Estimates from a network trained on simulations for known or invented materials.

We ran ML-r²SCAN+rVV10 with HSE06 band edges on an Y-on-Ca substitution in Ca3Ga2As4 [#15] (growth conditions most conducive to defect formation) (remark: further charges may be stable) and found that its formation energy with Fermi level in mid gap is 0.9 eV.